film of Mg(0001) on LiNbO3(11−20) | ML-r2SCAN+rVV10 (remark: this method failed a lab check) | work of separation 1.07 J/m²